# Output of a DFT surrogate

amorphous Hf0.68Lu0.26Al0.06O1.84 by ML-r²SCAN+rVV10 (remark: a learned potential made the glass) → mass density 9.1 g cm⁻³
tetragonal Hf2Zr8MnBi5 in I422, #97, neutral Bi vacancy defect, Bi-rich by ML-r²SCAN+rVV10 → E_f 3.5 eV